Estimates, from a fitted model

For each compound: ML-estimated c-axis lattice constant [nm]; ML-estimated Debye temperature [K]; ML-estimated bulk modulus [GPa]; ML-estimated linear thermal expansion coefficient [10⁻⁶ K⁻¹]; ML-estimated melting temperature [K]
tetragonal Ba₄Al₂S₂Se₅ (P4/mbm, No. 127) = 1.127 212 38 15 1507
trigonal Zr₀.₁₀₁Bi₂.₉₂S₀.₃₂Pb₀.₀₂Te₀.₉₀₉Se₁.₇₃ (P3̄m1, No. 164) = 2.672 153 43 16 901
hexagonal LuMgGa (P6̄2m, No. 189) = 0.4024 322 69 14 1410
Sc2ZnTe4 (I-4) = 1.049 195 35 13 1378
tetragonal LaSn₂Os₂ (I4/mmm, No. 139) = 1.135 225 120 10 1954
rhombohedral PrHCl (R3̄m, No. 166) = 1.719 262 43 19 1189
FeAg2SnTe4 (I-42m) = 1.210 159 40 7.8 863
Bi0.9Sb1.1Te1.26Se1.74 (R-3m) = 3.391 178 47 16 921
tetragonal NdB₃Ni (I4mm, No. 107) = 1.099 557 160 9 1969
RbSc6Se7 (R-3) = 1.287 285 63 17 1873
tetragonal Gd₀.₅₂Dy₀.₄₈VO₄ (I4₁/amd, No. 141) = 0.632 398 130 4.6 1957
hexagonal Ag₀.₆In₀.₂₄Sn₀.₁₅₆₈As₀.₀₀₃₂ (P6₃/mmc, No. 194) = 1.116 166 71 24 703
Ta2N0.86As0.14C (P63/mmc) = 1.257 477 330 7.1 2935
tetragonal NiClF (P4/nmm, No. 129) = 0.944 309 43 17 1162
TbVNi4 (P6/mmm) = 0.527 372 150 11 1524
trigonal K₃MoCl₆ (P3̄1c, No. 163) = 1.363 188 17 32 798
tetragonal EuGa₂Rh₂ (I4/mmm, No. 139) = 0.955 236 100 12 1483
Ti0.1V0.9B2 (P6/mmm) = 0.3567 1087 250 6.8 2944
trigonal K₂ZrAs₂ (P3̄m1, No. 164) = 1.063 198 25 23 1271
trigonal SmCuZnSb₂ (P3̄m1, No. 164) = 0.736 250 61 13 1280
tetragonal SnNGe (P4/nmm, No. 129) = 0.917 286 67 11 843
hexagonal Re₀.₁₉Mo₀.₈₁ (P6₃/mmc, No. 194) = 0.671 418 280 5.8 2652
rhombohedral GdPSZn (R3̄m, No. 166) = 2.589 315 77 10 1803
tetragonal Te₀.₂Se₀.₈O₂ (P4₁2₁2, No. 92) = 0.949 235 38 20 731